Estimates for ideal, clean interfaces

Task: estimate the ML-r2SCAN+rVV10 result for LaOCl(001)/Sb<sub>2</sub>TeSe<sub>2</sub>(0001).
Answer: interfacial work of separation 0.22 J/m²

Task: estimate the ML-r2SCAN+rVV10 result for P-3m1 Sc2C(0001) on P63mc MoN(11-20).
Answer: interfacial work of separation 3.68 J/m²

Task: estimate the ML-r2SCAN+rVV10 result for Zn(0001)/YGe<sub>3</sub>(010).
Answer: interfacial work of separation 1.93 J/m²

Q: What does ML-r2SCAN+rVV10 give for P63/mmc Hf(10-10) on P63mc AlN(11-20) (remark: this method failed a lab check: work of separation)?
A: The interfacial work of separation is 2.6 J/m².

Q: What does ML-r2SCAN+rVV10 give for SrPd<sub>5</sub>(0001)/Ac(111)?
A: The interfacial work of separation is 3.96 J/m².

Q: What does ML-r2SCAN+rVV10 give for TiRu(111)/Ag(110)?
A: The interfacial work of separation is 2.93 J/m².

Task: estimate the ML-r2SCAN+rVV10 result for NaMgF<sub>3</sub>(001)/SiGe(110).
Answer: interfacial work of separation 0.93 J/m²

Q: What does ML-r2SCAN+rVV10 give for PbTi<sub>3</sub>O<sub>7</sub>(001)/SrSb<sub>2</sub>O<sub>6</sub>(10-11)?
A: The interfacial work of separation is 0.92 J/m².

Q: What does ML-r2SCAN+rVV10 give for K<sub>2</sub>PtS<sub>2</sub>(001)/LiI(110)?
A: The interfacial work of separation is 0.25 J/m².

Q: What does ML-r2SCAN+rVV10 give for FeNi<sub>3</sub>(110)/WC(10-10)?
A: The interfacial work of separation is 4.44 J/m².

Q: What does ML-r2SCAN+rVV10 give for NiSi(011)/LaZn<sub>5</sub>(10-10)?
A: The interfacial work of separation is 2.67 J/m².

Task: estimate the ML-r2SCAN+rVV10 result for P6/mmm NdGa2(10-12) on Cmcm CrB(010).
Answer: interfacial work of separation 3.73 J/m²

Q: What does ML-r2SCAN+rVV10 give for Ir(100)/Ni<sub>3</sub>S<sub>2</sub>(10-11)?
A: The interfacial work of separation is 3.14 J/m².

Task: estimate the ML-r2SCAN+rVV10 result for PrB<sub>6</sub>(111)/Lu(0001).
Answer: interfacial work of separation 2.93 J/m²

Task: estimate the ML-r2SCAN+rVV10 result for Fe<sub>3</sub>Al(111)/ScS(100).
Answer: interfacial work of separation 1.84 J/m²

Q: What does ML-r2SCAN+rVV10 give for P213 PtAl(111) on Fd-3m LiGa(111)?
A: The interfacial work of separation is 2.37 J/m².